Estimates, from a fitted model

Columns: ML-estimated band gap [eV]; ML-estimated bulk modulus K [GPa]
BeAg2SiSe4 2.8 62
CeS3 1.9 56
Ag2Ba3Si2Se8 2.5 40.0
MgYCsSe3 2.9 26.1
PbMnTe2O6 3.0 40.9
K2H4HgSe2O2 2.4 18.9
NaDy2RhO6 1.0 128
orthorhombic ordered Li0.5Rb1.5O (Ibam) 2.9 27.9